Rough figures, taken from calculations and perturbed at random

m-HfO2, Lu_Hf-Ca_Hf pair by approximate HSE06 (remark: the host may rearrange around Ca_Hf–Lu_Hf(+2); the host may rearrange around Ca_Hf(0)) -> complex binding energy (Ca_Hf^{0} + Lu_Hf^{+1} + h⁺ → (Ca_Hf-Lu_Hf)^{+2}, energy released on pairing) 1.03 eV